Machine-learning estimates, not calculations

monoclinic zirconium dioxide in P2_1/c, Cd_Zr–Y_Zr by surrogate HSE06 => binding energy (positive if they attract) (Cd_Zr(0) + Y_Zr(-1) → Cd_Zr–Y_Zr(-1)) 0.52 eV
germanium-I, C_i–Li_i by surrogate HSE06 => binding energy (positive if they attract) (C_i(0) + Li_i(+1) → C_i–Li_i(+1)) 0.65 eV
C (carbon) in Fd-3m, C_i–Ni_i by ML-HSE06 => binding energy (positive if they attract) (Fermi level at mid-gap) 3.05 eV
cubic Y2O3 in Ia-3, Li on Y's site next to Zn on Y's site by ML-predicted HSE06 => binding energy (positive if they attract) (between neutral defects) 1.27 eV
2H-WSe2 in P63/mmc, C on Se's site next to P on Se's site by ML-HSE06 => binding energy (positive if they attract) (C_Se(0) + P_Se(0) → C_Se–P_Se(0)) 0.57 eV
α-quartz SiO2 in P3221, Ga on Si's site next to Sc on Si's site by ML-HSE06 => binding energy (positive if they attract) (Ga_Si(-1) + Sc_Si(0) → Ga_Si–Sc_Si(-1)) 0.66 eV
diamond cubic silicon, Zn_Si–N_i by surrogate HSE06 => binding energy (positive if they attract) (Zn_Si(-1) + N_i(0) → Zn_Si–N_i(-1)) 1.57 eV
ordered Hf0.5Zr0.5O2 in Pc, Ge_Zr–V_Hf, chemically ordered alloy by ML-estimated HSE06 => binding energy (positive if they attract) (between neutral defects) 0.6 eV
InGaZnO4 (IGZO) in P2/m, W_In–F_i, chemically ordered alloy by estimated HSE06 => binding energy (positive if they attract) (W_In(+2) + F_i(-1) → W_In–F_i(+1)) 0.99 eV
3C-silicon carbide in F-43m, In_C–Te_Si by ML-estimated HSE06 => binding energy (positive if they attract) (In_C(0) + Te_Si(+2) → In_C–Te_Si(+2)) 0.52 eV
ferroelectric orthorhombic hafnia, Sn_Hf–N_i by surrogate HSE06 => binding energy (positive if they attract) (Sn_Hf(0) + N_i(+4) → Sn_Hf–N_i(+4)) 0.5 eV
zinc-blende gallium(III) phosphide, Zn_Ga–C_i by ML-HSE06 => binding energy (positive if they attract) (Fermi level at the valence band's top) 1.31 eV
antiferrodistortive STO, Mo_Sr–V_Ti by estimated HSE06 => binding energy (positive if they attract) (Mo_Sr(+3) + v_Ti(0) → Mo_Sr–v_Ti(+3)) 0.43 eV
wurtzite zinc(II) oxide in P6_3mc, Cu_Zn–P_Zn by ML-HSE06 => binding energy (positive if they attract) (Cu_Zn(0) + P_Zn(+3) → Cu_Zn–P_Zn(+3)) 0.28 eV
cubic Sc2O3 in Ia-3, Cd on Sc's site next to Cd on Sc's site by estimated HSE06 => binding energy (positive if they attract) (between neutral defects) 0.62 eV
cubic gallium(III) arsenide, Ti_Ga–C_i by ML-predicted HSE06 => binding energy (positive if they attract) (between neutral defects) 0.66 eV
beta-gallium(III) oxide in C2/m, Mn_Ga–Ti_Ga by ML-HSE06 => binding energy (positive if they attract) (Mn_Ga(-1) + Ti_Ga(0) → Mn_Ga–Ti_Ga(-1)) 0.06 eV
hexagonal La2O3 in P-3m1, Cd on La's site next to a vacancy of O by surrogate HSE06 => binding energy (positive if they attract) (Fermi level at mid-gap) 0.84 eV
α-aluminum oxide, Ta_Al–H_i by ML-HSE06 => binding energy (positive if they attract) (between neutral defects) 3.27 eV
rutile SnO2 in P42/mnm, N on O's site next to interstitial H by ML-estimated HSE06 => binding energy (positive if they attract) (Fermi level at mid-gap) 0.5 eV
wurtzite aluminum nitride, Fe_Al–Zn_Al by ML-predicted HSE06 => binding energy (positive if they attract) (Fe_Al(0) + Zn_Al(-1) → Fe_Al–Zn_Al(-1)) 0.09 eV
wurtzite beryllia in P6_3mc, Na_Be–Zr_Be by ML-HSE06 => binding energy (positive if they attract) (Na_Be(-1) + Zr_Be(-2) → Na_Be–Zr_Be(-3)) -0.49 eV
Cu2O in Pn-3m, Ca on Cu's site next to Mo on Cu's site by ML-HSE06 => binding energy (positive if they attract) (Ca_Cu(+1) + Mo_Cu(0) → Ca_Cu–Mo_Cu(+1)) 0.2 eV
wurtzite gallium(III) nitride, Sn_Ga–Ni_i by estimated HSE06 => binding energy (positive if they attract) (between neutral defects) 0.05 eV